Within ML-r²SCAN, amorphous La0.46Si0.31Ta0.23Ox (remark: a learned potential made the glass) is found to have a ΔE_form of -3.3 eV per atom.

amorphous Si0.45Mg0.3Sc0.16Y0.09Ox was studied in ML-r²SCAN (remark: a learned potential made the glass), where its ΔE_form equals -3.1 eV per atom.

Within ML-r²SCAN, amorphous YSiOx (Y:Si = 79:21) (remark: a learned potential made the glass) is found to have a ΔE_form of -3.5 eV per atom.

amorphous Mg0.53Al0.47Ox was studied in ML-r²SCAN (remark: a learned potential made the glass), where its ΔE_form equals -3.0 eV per atom.

amorphous SiSrLaOx (Si:Sr:La = 80:16:4) was studied in ML-r²SCAN (remark: a learned potential made the glass), where its ΔE_form equals -3.0 eV per atom.

amorphous Ga–Te–S (47 at.% Ga, 33 at.% Te and 20 at.% S) was studied in ML-r²SCAN+D3 (remark: a learned potential made the glass), where its ΔE_form equals -0.5 eV per atom.

amorphous Ge–Sb–Se–S (11 at.% Ge, 42 at.% Sb, 26 at.% Se and 21 at.% S) was studied in ML-r²SCAN+D3 (remark: a learned potential made the glass), where its ΔE_form equals -0.1 eV per atom.

Within ML-r²SCAN, amorphous Si0.51La0.36Sr0.13Ox (remark: a learned potential made the glass) is found to have a ΔE_form of -3.3 eV per atom.

amorphous Se–S (46 at.% Se and 54 at.% S) was studied in ML-r²SCAN+D3 (remark: a learned potential made the glass), where its ΔE_form equals 0.1 eV per atom.

amorphous Sb–Se (9 at.% Sb and 91 at.% Se) was studied in ML-r²SCAN+D3 (remark: a learned potential made the glass), where its ΔE_form equals 0.1 eV per atom.

Within ML-r²SCAN, amorphous Si67Al21La12 oxynitride with 39% N (remark: a learned potential made the glass) is found to have a ΔE_form of -2.3 eV per atom.

Within ML-r²SCAN+D3, amorphous Ge–Te–Se (21 at.% Ge, 63 at.% Te and 16 at.% Se) (remark: a learned potential made the glass) is found to have a ΔE_form of 0.0 eV per atom.

Within ML-r²SCAN+D3, amorphous Ge–Si–Te (24 at.% Ge, 8 at.% Si and 68 at.% Te) (remark: a learned potential made the glass) is found to have a ΔE_form of 0.1 eV per atom.

amorphous Si–Te (33 at.% Si and 67 at.% Te) was studied in ML-r²SCAN+D3 (remark: a learned potential made the glass), where its ΔE_form equals 0.0 eV per atom.

amorphous Si0.6Al0.34Ti0.06Ox was studied in ML-r²SCAN (remark: a learned potential made the glass), where its ΔE_form equals -3.0 eV per atom.

amorphous As13Te87 was studied in ML-r²SCAN+D3 (remark: a learned potential made the glass), where its ΔE_form equals 0.1 eV per atom.

Within ML-r²SCAN+D3, amorphous As26Sb14Se50S10 (remark: a learned potential made the glass) is found to have a ΔE_form of -0.1 eV per atom.

amorphous Se16Ge7S77 was studied in ML-r²SCAN+D3 (remark: a learned potential made the glass), where its ΔE_form equals 0.0 eV per atom.

Within ML-r²SCAN+D3, amorphous Te12Ge11Bi77 (remark: a learned potential made the glass) is found to have a ΔE_form of -0.2 eV per atom.

amorphous Ge–Si–Sb–S (26 at.% Ge, 7 at.% Si, 7 at.% Sb and 60 at.% S) was studied in ML-r²SCAN+D3 (remark: a learned potential made the glass), where its ΔE_form equals -0.3 eV per atom.

amorphous Ge–Sb–Te–Se (26 at.% Ge, 5 at.% Sb, 45 at.% Te and 24 at.% Se) was studied in ML-r²SCAN+D3 (remark: a learned potential made the glass), where its ΔE_form equals 0.0 eV per atom.

amorphous Ge–As–Se–S (20 at.% Ge, 38 at.% As, 24 at.% Se and 18 at.% S) was studied in ML-r²SCAN+D3 (remark: a learned potential made the glass), where its ΔE_form equals -0.1 eV per atom.

Within ML-r²SCAN, amorphous Si46Al40Y14 oxide (remark: a learned potential made the glass) is found to have a ΔE_form of -3.1 eV per atom.

amorphous SiYOx (Si:Y = 93:7) was studied in ML-r²SCAN (remark: a learned potential made the glass), where its ΔE_form equals -3.0 eV per atom.

amorphous Si0.58La0.32Al0.1Ox was studied in ML-r²SCAN (remark: a learned potential made the glass), where its ΔE_form equals -3.2 eV per atom.

amorphous Si-Sc-O-N (cation ratio Si:Sc = 92:8, N/(N+O) = 0.38) was studied in ML-r²SCAN (remark: a learned potential made the glass), where its ΔE_form equals -2.2 eV per atom.

amorphous Y-Si-O-N (cation ratio Y:Si = 60:40, N/(N+O) = 0.19) was studied in ML-r²SCAN (remark: a learned potential made the glass), where its ΔE_form equals -3.1 eV per atom.

amorphous Ge23Ga10Si13Se54 was studied in ML-r²SCAN+D3 (remark: a learned potential made the glass), where its ΔE_form equals -0.3 eV per atom.

amorphous Ge56Mg44 oxide was studied in ML-r²SCAN (remark: a learned potential made the glass), where its ΔE_form equals -2.4 eV per atom.

Within ML-r²SCAN, amorphous Te-O-N (N/(N+O) = 0.4) (remark: a learned potential made the glass) is found to have a ΔE_form of -0.9 eV per atom.

Within ML-r²SCAN, amorphous Sc0.48Al0.37Si0.11Ta0.04Ox (remark: a learned potential made the glass) is found to have a ΔE_form of -3.3 eV per atom.

amorphous Al0.37Ge0.21Mg0.21La0.21Ox was studied in ML-r²SCAN (remark: a learned potential made the glass), where its ΔE_form equals -3.0 eV per atom.